ML-DFT (PBEsol) predicts that Sc5Ni6Al in #71 has a resistivity at 300 K of 19.2 μΩ cm. ML-hybrid DFT (HSE06) gives Be4CdO5 in #87 an estimated band gap of 4.41 eV. ML-r2SCAN, quasi-harmonic to first order predicts that YZr4N6 in Cmcm has a mean linear thermal expansion at 300 K by r2SCAN of 6.8 10⁻⁶/K. ML-DFT (r2SCAN) gives Hf6Te2CS3 in #8 a plasma frequency of 2.32 eV.